## a-SiO2/(In,Lu)Ox/a-HfO2 (In:Lu = 50:50 in the interlayer)
ML-DFT (r2SCAN) results
remark: a learned potential made the glass; this method failed a lab check; the HfO2 is largely crystalline
threshold voltage shift: -0.17 V

## a-SiO2/(Na,Eu)Ox/a-HfO2 (Na:Eu = 75:25 in the interlayer)
ML-DFT (r2SCAN) results
remark: a learned potential made the glass; this method failed a lab check; the HfO2 is largely crystalline
threshold voltage shift: -1.35 V

## a-SiO2/(In,Po)Ox/a-HfO2 (In:Po = 75:25 in the interlayer)
ML-DFT (r2SCAN) results
remark: a learned potential made the glass; this method failed a lab check; the HfO2 is largely crystalline
threshold voltage shift: -0.44 V

## a-SiO2/(Tb,Ga)Ox/a-HfO2 (Tb:Ga = 75:25 in the interlayer)
ML-DFT (r2SCAN) results
remark: a learned potential made the glass; this method failed a lab check; the HfO2 is largely crystalline
threshold voltage shift: -0.32 V

## a-SiO2/(Sm,Dy)Ox/a-HfO2 (Sm:Dy = 75:25 in the interlayer)
ML-DFT (r2SCAN) results
remark: a learned potential made the glass; this method failed a lab check; the HfO2 is largely crystalline
threshold voltage shift: -0.47 V

## a-SiO2/(B,Tb)Ox/a-HfO2 (B:Tb = 75:25 in the interlayer)
ML-DFT (r2SCAN) results
remark: a learned potential made the glass; this method failed a lab check; the HfO2 is largely crystalline
threshold voltage shift: -0.23 V

## a-SiO2/(C,Y)Ox/a-HfO2 (C:Y = 50:50 in the interlayer)
ML-DFT (r2SCAN) results
remark: a learned potential made the glass; this method failed a lab check; the HfO2 is largely crystalline
threshold voltage shift: -0.42 V

## a-SiO2/(Ta,Zr)Ox/a-HfO2 (Ta:Zr = 50:50 in the interlayer)
ML-DFT (r2SCAN) results
remark: a learned potential made the glass; this method failed a lab check; the HfO2 is largely crystalline
threshold voltage shift: -0.12 V

## a-SiO2/(Sn,Ga)Ox/a-HfO2 (Sn:Ga = 75:25 in the interlayer)
ML-DFT (r2SCAN) results
remark: a learned potential made the glass; this method failed a lab check; the HfO2 is largely crystalline
threshold voltage shift: 0.02 V

## a-SiO2/(Pd,V)Ox/a-HfO2 (Pd:V = 50:50 in the interlayer)
ML-DFT (r2SCAN) results
remark: a learned potential made the glass; this method failed a lab check; the HfO2 is largely crystalline
threshold voltage shift: -0.39 V

## stack with Ra oxide between amorphous SiO2 and amorphous HfO2
ML-DFT (r2SCAN) results
remark: a learned potential made the glass; this method failed a lab check; the HfO2 is largely crystalline
threshold voltage shift: -1.12 V

## a-SiO2/(Ge,Ba)Ox/a-HfO2 (Ge:Ba = 75:25 in the interlayer)
ML-DFT (r2SCAN) results
remark: a learned potential made the glass; this method failed a lab check; the HfO2 is largely crystalline
threshold voltage shift: -0.52 V

## a-SiO2/(P,Na)Ox/a-HfO2 (P:Na = 75:25 in the interlayer)
ML-DFT (r2SCAN) results
remark: a learned potential made the glass; this method failed a lab check; the HfO2 is largely crystalline
threshold voltage shift: -0.83 V

## amorphous SiO2–HfO2 dielectric stack whose Ag–Zr–O interlayer contains 3.6×10¹⁴ cations per square centimetre (50% Ag and 50% Zr)
ML-DFT (r2SCAN) results
remark: a learned potential made the glass; this method failed a lab check; the HfO2 is largely crystalline
threshold voltage shift: -0.68 V

## a-SiO2/(Gd,Nb)Ox/a-HfO2 (Gd:Nb = 50:50 in the interlayer)
ML-DFT (r2SCAN) results
remark: a learned potential made the glass; this method failed a lab check; the HfO2 is largely crystalline
threshold voltage shift: -0.21 V

## a-SiO2/(Lu,Ra)Ox/a-HfO2 (Lu:Ra = 75:25 in the interlayer)
ML-DFT (r2SCAN) results
remark: a learned potential made the glass; this method failed a lab check; the HfO2 is largely crystalline
threshold voltage shift: -0.49 V

## a-SiO2/(Ti,Th)Ox/a-HfO2 (Ti:Th = 75:25 in the interlayer)
ML-DFT (r2SCAN) results
remark: a learned potential made the glass; this method failed a lab check; the HfO2 is largely crystalline
threshold voltage shift: -0.14 V

## amorphous SiO2/HfO2 with an oxide layer of 75% Tb and 25% Nb
ML-DFT (r2SCAN) results
remark: a learned potential made the glass; this method failed a lab check; the HfO2 is largely crystalline
threshold voltage shift: -0.29 V

## a-SiO2/(Th,Li)Ox/a-HfO2 (Th:Li = 75:25 in the interlayer)
ML-DFT (r2SCAN) results
remark: a learned potential made the glass; this method failed a lab check; the HfO2 is largely crystalline
threshold voltage shift: -0.59 V

## amorphous SiO2/HfO2 with an oxide layer of 50% C and 50% Cs, at 3.6×10¹⁴ cations/cm²
ML-DFT (r2SCAN) results
remark: a learned potential made the glass; this method failed a lab check; the HfO2 is largely crystalline
threshold voltage shift: -1.55 V

## amorphous SiO2/HfO2 with an oxide layer of 75% Pa and 25% Zr
ML-DFT (r2SCAN) results
remark: a learned potential made the glass; this method failed a lab check; the HfO2 is largely crystalline
threshold voltage shift: -0.16 V

## amorphous SiO2/HfO2 with an oxide layer of 50% Al and 50% Y
ML-DFT (r2SCAN) results
remark: a learned potential made the glass; this method failed a lab check; the HfO2 is largely crystalline
threshold voltage shift: -0.17 V

## a-SiO2/(Nb,Sr)Ox/a-HfO2 (Nb:Sr = 50:50 in the interlayer)
ML-DFT (r2SCAN) results
remark: a learned potential made the glass; this method failed a lab check; the HfO2 is largely crystalline
threshold voltage shift: -0.68 V

## a-SiO2/(V,Sn)Ox/a-HfO2 (V:Sn = 75:25 in the interlayer)
ML-DFT (r2SCAN) results
remark: a learned potential made the glass; this method failed a lab check; the HfO2 is largely crystalline
threshold voltage shift: -0.18 V

## amorphous SiO2/HfO2 with a dipole layer of Nb oxide (10.9×10¹⁴ cations/cm²)
ML-DFT (r2SCAN) results
remark: a learned potential made the glass; this method failed a lab check; the HfO2 is largely crystalline
threshold voltage shift: -0.24 V

## a-SiO2/(Be,Ce)Ox/a-HfO2 (Be:Ce = 75:25 in the interlayer)
ML-DFT (r2SCAN) results
remark: a learned potential made the glass; this method failed a lab check; the HfO2 is largely crystalline
threshold voltage shift: -0.15 V

## stack with U oxide between amorphous SiO2 and amorphous HfO2
ML-DFT (r2SCAN) results
remark: a learned potential made the glass; this method failed a lab check; the HfO2 is largely crystalline
threshold voltage shift: -0.26 V

## a-SiO2/(Ga,Ho)Ox/a-HfO2 (Ga:Ho = 75:25 in the interlayer)
ML-DFT (r2SCAN) results
remark: a learned potential made the glass; this method failed a lab check; the HfO2 is largely crystalline
threshold voltage shift: -0.02 V

## amorphous SiO2/HfO2 with an oxide layer of 75% Sc and 25% Lu
ML-DFT (r2SCAN) results
remark: a learned potential made the glass; this method failed a lab check; the HfO2 is largely crystalline
threshold voltage shift: -0.15 V

## a-SiO2/(As,Ge)Ox/a-HfO2 (As:Ge = 75:25 in the interlayer)
ML-DFT (r2SCAN) results
remark: a learned potential made the glass; this method failed a lab check; the HfO2 is largely crystalline
threshold voltage shift: -0.36 V

## a-SiO2/(Ta,Ba)Ox/a-HfO2 (Ta:Ba = 75:25 in the interlayer)
ML-DFT (r2SCAN) results
remark: a learned potential made the glass; this method failed a lab check; the HfO2 is largely crystalline
threshold voltage shift: -0.55 V

## a-SiO2/(Ba,Sm)Ox/a-HfO2 (Ba:Sm = 50:50 in the interlayer)
ML-DFT (r2SCAN) results
remark: a learned potential made the glass; this method failed a lab check; the HfO2 is largely crystalline
threshold voltage shift: -1.00 V